ML estimates (not simulated directly)

Ti4WCo5 [P4/mmm], (001) surface by ML-r2SCAN => surface energy 2.7 J/m²
V₃Pt gate on amorphous HfSiO₄ by ML-r2SCAN (remark: a learned potential made the glass; this method failed a lab check) => effective work function 4.3 eV
CaPtZn(001) [Pnma, orthorhombic] by ML-r2SCAN => surface energy 1.1 J/m²
Mo3Te4 [R-3], neutral Mo vacancy, Mo-rich by ML-r2SCAN => defect formation energy 2.2 eV
amorphous Sb₀.₄₂Se₀.₄₂W₀.₁₆ by ML-r2SCAN (remark: a learned potential made the glass) => static dielectric constant 26
LaOF [P4/nmm], Tm on La's site by ML-r2SCAN with HSE06 band edges (remark: further charges may be stable; 4f levels left out) => transition level above valence band (+1/0) 0.8 eV
amorphous Si50Al27Y23 oxynitride with 5% N by ML-r2SCAN (remark: a learned potential made the glass) => estimated gap with tail states 4.2 eV
film of BaGe₆ on AlGaSb₂(001) by ML-r2SCAN => interface energy -0.3 J/m²